# Estimates from a network trained on simulations

Task: estimate the ML-r2SCAN with HSE06 band edges result for a sulfur antisite on the selenium site (S$_{\mathrm{Se}}$) in Mg$_3$Sn$_2$Se$_5$S$_{10}$ (Pna2$_1$) (remark: further charges may be stable).
Answer: (0/1−) level relative to the valence band maximum 1.89 eV